A fitted model's guesses for materials that may not exist (not simulated directly):

formula, space group, system, method, result
Sr2VO3, "P-3m1, no. 164", "neutral O-site vacancy (v_O), O-rich limit", ML-r²SCAN+U, defect formation energy 6.60 eV
AgSn2As3, "Cc, no. 9", -, ML-r²SCAN, heat of formation -0.04 eV atom⁻¹